GaBF4 (1 0 2) surface (I-42m, tetragonal) by ML-r²SCAN -> surface energy σ 0.06 J m⁻²
amorphous SiO2/HfO2 with a mixed-oxide dipole layer (75% Ga, 25% C) by ML-r²SCAN (remark: a learned potential made the glass; this method failed a lab check; the HfO2 is largely crystalline) -> threshold voltage shift ΔV_th 0.055 V
CuCd2O3 (2 0 -1) surface (C2/c, monoclinic) by ML-r²SCAN+U+rVV10 -> surface energy σ 1.10 J m⁻²
Mg2Mn4Ga3CoRu10 (P4mm, tetragonal) by ML-r²SCAN -> heat of formation -0.16 eV per atom
Y3SbO7 (0 1 1) surface (C222_1, orthorhombic), from the bulk band edges by ML-HSE -> ionisation energy 7.17 eV
W3Si4 (I4/mmm), (110) surface by ML-r²SCAN+rVV10 -> WF 4.48 eV
Ho14VGa7Co2Se11 (Pmmm, orthorhombic) by ML-r²SCAN+rVV10 -> shear modulus 53 GPa
Al3Zn2InAu16 (C2/m, monoclinic) by ML-r²SCAN -> unscreened plasma frequency 6.16 eV
Ca2GaN2F (Pccn, orthorhombic) by ML-r²SCAN -> static dielectric constant ε_0 15.1
LaInTe5As4Se4 (Cmc21), (010) surface, from the bulk band edges by ML-HSE -> ionisation energy 5.32 eV
gallium borate (Cmcm, orthorhombic), T = 300 K by ML-r²SCAN+U -> κ_L (isotopically pure) 14.2 W/mK
LiIn2Al3S8 (R3m, rhombohedral) by ML-r²SCAN+rVV10 (remark: without LO-TO splitting) -> highest optical phonon frequency at Γ 460 cm^-1
Tl2Si4O9 (P6_3/m, hexagonal) by ML-r²SCAN+rVV10 -> estimated bandgap 3.60 eV
Ca2ZnPN (P-1, triclinic) by ML-HSE -> estimated bandgap 1.64 eV
In2Co6CuSn5Au4 (0 0 1) surface (I4/mmm, tetragonal) by ML-r²SCAN -> surface energy σ 0.63 J m⁻²
Zn2Cu3SnPtO9 (P-421m), O migration by the vacancy mechanism, charge: -2, path: the easiest by ML-r²SCAN on a learned potential's paths -> E_m 1.04 eV